Estimates for ideal, clean interfaces

compound  functional  remark  work per unit area to separate the interface into two free surfaces [J/m2]
Os(10-10)/CuGaS2(101)  surrogate r2SCAN+rVV10  this method failed a lab check: work of separation  2.16
PdHg(101)/Nb5B6(010)  surrogate r2SCAN+rVV10  -  3.33
TiGa3(112)/CoF2(110)  surrogate r2SCAN+rVV10  this method failed a lab check: work of separation  1
NiSb(10-10)/PdHg(101)  surrogate r2SCAN+rVV10  -  1.57
Ti5Si3(0001)/hexagonal Co(0001)  surrogate r2SCAN+rVV10  -  4.32
TiGa3(101)/B(11-20)  surrogate r2SCAN+rVV10  this method failed a lab check: work of separation  3.02
Ti5Si4(101)/KBr(110)  surrogate r2SCAN+rVV10  this method failed a lab check: work of separation  0.68
I4/mcm W5Si3(110) on Pnma SnS(100)  surrogate r2SCAN+rVV10  this method failed a lab check: work of separation  1.48